Formula	Space group	Method	ε″ (interband, 3 eV)
Rh12Sn3Sb	P4/mmm	ML-r2SCAN meta-GGA	15.1
Y2Pt4IrAs3	P-4m2	ML-r2SCAN meta-GGA	12.6
Ti12Ga3Sn3Pb2W6	R-3m	ML-r2SCAN meta-GGA	18.6
K6Eu2Zn2Cr9As12	Pmmn	ML-r2SCAN+rVV10	9.5
LaMgRhIn3	Pmma	ML-r2SCAN meta-GGA	13.9
ZnTaIr2Al	I-4m2	ML-r2SCAN meta-GGA	17.5
LaPtSi2	Cmcm	ML-r2SCAN meta-GGA	12.3
La4Te2BiN2	C2/m	ML-r2SCAN+rVV10	7.9
AgZnAl2	C2/c	ML-r2SCAN meta-GGA	12.6
HfCoGa5	P4/mmm	ML-r2SCAN meta-GGA	20.8
ordered ScSi0.5Sn1.5	C2/c	ML-r2SCAN meta-GGA	17.8
Sr8La2Ni2As3Pt4	P-6m2	ML-r2SCAN meta-GGA	9.4
Ho3Ni2Sn3	Cmcm	ML-r2SCAN meta-GGA	12.1
Ba3Sr3Ag2In	P-62m	ML-r2SCAN meta-GGA	4.72
Ca2Pd2Ba	C2/c	ML-r2SCAN meta-GGA	7.10
W5NiB6	Immm	ML-r2SCAN meta-GGA	15.2